Rough figures, taken from calculations and perturbed at random.

For the metastable charge-state transition level (0/-) referenced to the VBM of F on O's site next to Mg on Hf's site in HfZrO4 (Pc, an ordered alloy), approximate DFT-HSE06 yields about 0.9 eV.
For reference, the approximate DFT-r2SCAN metastable charge-state transition level (2-/3-) referenced to the VBM for the complex formed by a lanthanum dopant on a hafnium site and a magnesium dopant on a hafnium site in polar orthorhombic HfO2 (Pca2_1) is about 0.78 eV.
With exchange and correlation described by approximate DFT-HSE06, the metastable charge-state transition level (-/2-) referenced to the VBM for the complex formed by a fluorine dopant on an oxygen site and hydrogen in an interstitial position in HfO4Zr (Pc, chemically ordered alloy) is 4.57 eV.
[approximate DFT-r2SCAN] The metastable charge-state transition level (2-/3-) referenced to the VBM for antisite oxygen on the nitrogen sublattice in sinoite (N2OSi2) (remark: some electrons of O_N(-3) may be the host's own) is about 5.2 eV.
At the approximate DFT-HSE06 level, the metastable charge-state transition level (2+/+) referenced to the VBM for C on O's site next to interstitial Li in monoclinic HfO2 (P21/c) is 2.18 eV.
Turning to the complex formed by a carbon dopant on an oxygen site and hydrogen in an interstitial position in HfO4Zr (Pc, chemically ordered alloy), the approximate DFT-HSE06 metastable charge-state transition level (2+/+) referenced to the VBM amounts to 2.0 eV.
Our approximate DFT-HSE06 estimate of the metastable charge-state transition level (2+/+) referenced to the VBM for F on O's site next to F on O's site in rutile TiO2 (P42/mnm) (remark: sensitive to the host's soft mode) is about 3.3 eV.
Our approximate DFT-r2SCAN estimate of the metastable charge-state transition level (0/-) referenced to the VBM for the complex formed by a fluorine self-interstitial and hydrogen in an interstitial position in fluorite CaF2 is 6.91 eV.
Here the metastable charge-state transition level (5+/4+) referenced to the VBM for the complex formed by a carbon dopant on an oxygen site and a lanthanum dopant on a hafnium site in HfO4Zr (Pc, chemically ordered alloy) (remark: the host may rearrange around C_O–La_Hf(+5); C_O–La_Hf(+5) may not be converged) is given by approximate DFT-HSE06 as 3.6 eV.
Turning to a tin monovacancy in rutile O2Sn (remark: the host may rearrange around v_Sn(-1); v_Sn can rearrange into a lower defect), the approximate DFT-r2SCAN metastable charge-state transition level (-/2-) referenced to the VBM amounts to 0.93 eV.
Within the approximate DFT-r2SCAN approximation, the metastable charge-state transition level (0/-) referenced to the VBM for the complex formed by a magnesium dopant on a hafnium site and a magnesium dopant on a hafnium site in HfO4Zr (Pc, chemically ordered alloy) (remark: the host may rearrange around Mg_Hf–Mg_Hf(0)) takes the value 0.40 eV.
According to approximate DFT-r2SCAN, the metastable charge-state transition level (+/0) referenced to the VBM for the complex formed by a tin dopant on a gallium site and an arsenic monovacancy in zinc-blende AsGa (F-43m) (remark: Sn_Ga–v_As can rearrange into a lower defect) equals about -0.2 eV.
With approximate DFT-r2SCAN, the metastable charge-state transition level (+/0) referenced to the VBM for N on O's site next to Ti on In's site in bixbyite In2O3 (Ia-3) is about 0.8 eV.
With the approximate DFT-HSE06 functional, the metastable charge-state transition level (2-/3-) referenced to the VBM for the complex formed by a fluorine dopant on an oxygen site and a silicon monovacancy in O4SiZr (I4_1/amd) (remark: F_O–v_Si can rearrange into a lower defect) works out to 2.85 eV.
Going by approximate DFT-r2SCAN, the metastable charge-state transition level (2+/+) referenced to the VBM for an oxygen divacancy in theta-Al2O3 (C2/m) should be 2.2 eV.
